| Compound | Theory | Remark | n-type barrier height [eV] |
|---|---|---|---|
| Ru (0001)/monolayer α-In2Se3 (tetrahedral In down) contact | ML-r2SCAN+rVV10 with HSE06 band edges | this method failed a lab check | 0.15 |
| Td-MoTe2/monolayer MoSe2 contact | ML-r2SCAN+rVV10 with HSE06 band edges | this method failed a lab check | 0.94 |
| RhTe2/monolayer WS2 contact | ML-r2SCAN+rVV10 with HSE06 band edges | this method failed a lab check | 1.12 |
| Re (10-10)/monolayer WSi2N4 contact | ML-r2SCAN+rVV10 with HSE06 band edges | this method failed a lab check | 0.76 |
| Mo (110)/monolayer PbI2 contact | ML-r2SCAN+rVV10 with HSE06 band edges | this method failed a lab check | 1.05 |
| ZrTe2/monolayer arsenene contact | ML-r2SCAN+rVV10 with HSE06 band edges | this method failed a lab check | 1.35 |
| monolayer WSi2N4 on NbC(100) | ML-r2SCAN+rVV10 with HSE06 band edges | this method failed a lab check | 0.48 |
| monolayer phosphorene on Cd(0001) | ML-r2SCAN+rVV10 with HSE06 band edges | this method failed a lab check | 0.28 |
| monolayer ZrS2 on Ir(110) | ML-r2SCAN+rVV10 with HSE06 band edges | this method failed a lab check | 0.69 |
| Pb (100)/monolayer SnSe2 contact | ML-r2SCAN+rVV10 with HSE06 band edges | this method failed a lab check | 0.06 |
| Al (111)/monolayer SnS contact | ML-r2SCAN+rVV10 with HSE06 band edges | this method failed a lab check | 0.84 |
| Zn (10-10)/monolayer GaS contact | ML-r2SCAN+rVV10 with HSE06 band edges | this method failed a lab check | 0.74 |
| monolayer MoSSe (Se side down) on Cd(0001) | ML-r2SCAN+rVV10 with HSE06 band edges | this method failed a lab check | 0.49 |
| Ir (111)/monolayer SnS contact | ML-r2SCAN+rVV10 with HSE06 band edges | this method failed a lab check | 0.96 |
| CoSi2 (110)/monolayer MoS2 contact | ML-r2SCAN+rVV10 with HSE06 band edges | this method failed a lab check | 0.58 |
| monolayer PtTe2 on ZrN(100) | ML-r2SCAN+rVV10 with HSE06 band edges | this method failed a lab check | 0.60 |
| monolayer ZrSe2 on Fe(100) | ML-r2SCAN+rVV10 with HSE06 band edges | this method failed a lab check | 0.30 |
| Pt (110)/monolayer arsenene contact | ML-r2SCAN+rVV10 with HSE06 band edges | this method failed a lab check | 0.88 |
| monolayer PtS2 on PdTe2 | ML-r2SCAN+rVV10 with HSE06 band edges | this method failed a lab check | 0.74 |
| Ir (111)/monolayer phosphorene contact | ML-r2SCAN+rVV10 with HSE06 band edges | this method failed a lab check | 0.39 |
| Ru (0001)/monolayer InSe contact | ML-r2SCAN+rVV10 with HSE06 band edges | this method failed a lab check | 0.46 |
| AuAl2 (111)/monolayer arsenene contact | ML-r2SCAN+rVV10 with HSE06 band edges | this method failed a lab check | 0.64 |
| Al (111)/monolayer PdSe2 contact | ML-r2SCAN+rVV10 with HSE06 band edges | this method failed a lab check | 0.93 |
| Pd (111)/monolayer α-In2Se3 (tetrahedral In down) contact | ML-r2SCAN+rVV10 with HSE06 band edges | this method failed a lab check | 0.61 |
| NiSi2 (111)/monolayer GeS contact | ML-r2SCAN+rVV10 with HSE06 band edges | this method failed a lab check | 1.12 |
| Sb (01-12)/monolayer h-BN contact | ML-r2SCAN+rVV10 with HSE06 band edges | this method failed a lab check | 3.00 |
| Ca2N/monolayer WS2 contact | ML-r2SCAN+rVV10 with HSE06 band edges | this method failed a lab check | 0.42 |
| Td-MoTe2/monolayer WSi2N4 contact | ML-r2SCAN+rVV10 with HSE06 band edges | this method failed a lab check | 1.68 |
| Sb (01-12)/monolayer MoS2 contact | ML-r2SCAN+rVV10 with HSE06 band edges | this method failed a lab check | 0.33 |
| Cd (0001)/monolayer MoSSe (S side down) contact | ML-r2SCAN+rVV10 with HSE06 band edges | this method failed a lab check | 0.17 |
| TiN (110)/monolayer ZrSe3 contact | ML-r2SCAN+rVV10 with HSE06 band edges | this method failed a lab check | 0.30 |
| RuO2 (110)/monolayer SnO contact | ML-r2SCAN+rVV10 with HSE06 band edges | this method failed a lab check | 2.32 |